Machine-learning estimates, not calculations

C-type Sc<sub>2</sub>O<sub>3</sub>, Mo<sub>Sc</sub>-H<sub>i</sub> complex; ML-predicted hybrid DFT (HSE06); binding energy (positive if they attract) (Mo_Sc(-1) + H_i(-1) → Mo_Sc–H_i(-2)): 0.14 eV
molybdenite (MoS<sub>2</sub>) (P6<sub>3</sub>/mmc), Na in an interstitial position complexed with vanadium in an interstitial position; surrogate hybrid DFT (HSE06) (remark: shallow levels aren't counted); transition level above valence band (+3/+2): 0.43 eV
monoclinic ZrO<sub>2</sub>, Cd<sub>Zr</sub>-Ni<sub>i</sub> complex; ML-predicted hybrid DFT (HSE06); binding energy (positive if they attract) (Cd_Zr(-2) + Ni_i(+1) → Cd_Zr–Ni_i(-1)): 1.02 eV
fluorite-type CoSi<sub>2</sub>, Si-vacancy-assisted migration of Si-site Mn; ML-predicted DFT (r2SCAN); migration barrier: 1.84 eV
diamond cubic Si, Co<sub>i</sub>-N<sub>i</sub> complex; estimated hybrid DFT (HSE06) (remark: shallow levels aren't counted); transition level above valence band (+1/0): 0.19 eV
wurtzite BeO (P63mc), N on O's site next to interstitial Co; ML-estimated hybrid DFT (HSE06); binding energy (positive if they attract) (N_O(0) + Co_i(+2) → N_O–Co_i(+2)): 2.02 eV
argutite (GeO<sub>2</sub>), Y<sub>Ge</sub>-Cl<sub>i</sub> complex; ML-estimated hybrid DFT (HSE06) (remark: shallow levels aren't counted); transition level above valence band (+1/0): 0.68 eV
beta-Ga2O3 (C2/m), La on Ga's site next to a vacancy of O; ML-estimated hybrid DFT (HSE06) (remark: shallow levels aren't counted); transition level below conduction band (+2/0): 1.16 eV
fcc Ir, Ir-vacancy-assisted migration of Ir-site Pd; ML-DFT (r2SCAN); migration barrier: 2.48 eV
InGaZnO4 (P2/m), B on Zn's site next to Si on O's site, an ordered alloy; ML-estimated hybrid DFT (HSE06); binding energy (positive if they attract) (between neutral defects): 2.19 eV
2H-WSe<sub>2</sub>, substitutional Cl impurity at the Se site complexed with vanadium in an interstitial position; estimated hybrid DFT (HSE06) (remark: shallow levels aren't counted); transition level above valence band (+2/+1): 0.75 eV
cubic In<sub>2</sub>O<sub>3</sub>, V<sub>O</sub>-In<sub>i</sub> complex; ML-estimated hybrid DFT (HSE06); binding energy (positive if they attract) (between neutral defects): 1.27 eV
4H-SiC, Be<sub>C</sub>-K<sub>i</sub> complex; estimated hybrid DFT (HSE06) (remark: shallow levels aren't counted); transition level above valence band (+1/0): 0.55 eV
alpha-Al<sub>2</sub>O<sub>3</sub>, In<sub>Al</sub>-Y<sub>Al</sub> complex; surrogate hybrid DFT (HSE06); binding energy (positive if they attract) (between neutral defects): 0.05 eV
monoclinic HfO<sub>2</sub> (P2<sub>1</sub>/c), Nb<sub>Hf</sub>-W<sub>Hf</sub> complex; ML-predicted hybrid DFT (HSE06); binding energy (positive if they attract) (Nb_Hf(+1) + W_Hf(0) → Nb_Hf–W_Hf(+1)): 0.05 eV
cubic CaF<sub>2</sub>, V<sub>Ca</sub>-N<sub>i</sub> complex; ML-hybrid DFT (HSE06); binding energy (positive if they attract) (v_Ca(-2) + N_i(+2) → v_Ca–N_i(0)): 3.55 eV
wurtzite AlN (P63mc), La on Al's site next to Lu on Al's site; estimated hybrid DFT (HSE06) (remark: shallow levels aren't counted); transition level above valence band (+2/+1): 0.07 eV
zinc-blende GaP (F-43m), S on P's site next to Sb on Ga's site; estimated hybrid DFT (HSE06); binding energy (positive if they attract) (S_P(+1) + Sb_Ga(0) → S_P–Sb_Ga(+1)): 0.56 eV
rhombohedral LaAlO<sub>3</sub> (R-3c), Fe<sub>La</sub>-F<sub>i</sub> complex; ML-predicted hybrid DFT (HSE06) (remark: shallow levels aren't counted); transition level above valence band (-1/-2): 2.84 eV
HfZrO4 (Pc), Al on Zr's site next to Si on O's site, an ordered alloy; surrogate hybrid DFT (HSE06); binding energy (positive if they attract) (Fermi level at the host's own trapped hole's level): 2.37 eV
cubic Y<sub>2</sub>O<sub>3</sub>, Cd<sub>Y</sub>-Li<sub>i</sub> complex; estimated hybrid DFT (HSE06) (remark: shallow levels aren't counted); transition level above valence band (+2/+1): 0.44 eV
hexagonal La<sub>2</sub>O<sub>3</sub>, W<sub>La</sub>-N<sub>i</sub> complex; ML-hybrid DFT (HSE06); binding energy (positive if they attract) (between neutral defects): 2.72 eV
wurtzite ZnO (P63mc), N on O's site next to interstitial Fe; ML-predicted hybrid DFT (HSE06) (remark: shallow levels aren't counted); transition level above valence band (+1/0): 2.05 eV
diamond-cubic C, W<sub>i</sub> diffusion, charge state +2; ML-estimated hybrid DFT (HSE06); migration barrier: 3.55 eV
ZB GaAs, Ge<sub>Ga</sub>-Cr<sub>i</sub> complex; estimated hybrid DFT (HSE06); binding energy (positive if they attract) (between neutral defects): 0.13 eV
zinc-blende ZnS (F-43m), Cl<sub>S</sub>-Nb<sub>Zn</sub> complex; ML-hybrid DFT (HSE06); binding energy (positive if they attract) (between neutral defects): 1.23 eV
beta-Si<sub>3</sub>N<sub>4</sub> (P6<sub>3</sub>/m), Zn<sub>Si</sub>-V<sub>N</sub> complex; ML-hybrid DFT (HSE06) (remark: shallow levels aren't counted); transition level above valence band (-1/-2): 4.47 eV
rhombohedral LiTaO<sub>3</sub>, Ar<sub>i</sub> diffusion, charge state 0; estimated DFT (r2SCAN); migration barrier: 0.98 eV
rutile SnO<sub>2</sub> (P4<sub>2</sub>/mnm), N<sub>O</sub>-N<sub>O</sub> complex; surrogate hybrid DFT (HSE06) (remark: shallow levels aren't counted); transition level above valence band (0/-1): 2.6 eV
tetragonal SrTiO3 (I4/mcm), Be on Ti's site next to Ta on Sr's site; ML-estimated hybrid DFT (HSE06) (remark: shallow levels aren't counted); transition level above valence band (+3/+1): 0.76 eV
MgO (Fm-3m), N on O's site next to S on O's site; ML-hybrid DFT (HSE06); binding energy (positive if they attract) (N_O(-1) + S_O(0) → N_O–S_O(-1)): 0.02 eV
zinc-blende InP (F-43m), Si<sub>In</sub>-O<sub>i</sub> complex; ML-estimated hybrid DFT (HSE06); binding energy (positive if they attract) (Si_In(+1) + O_i(0) → Si_In–O_i(+1)): 0.45 eV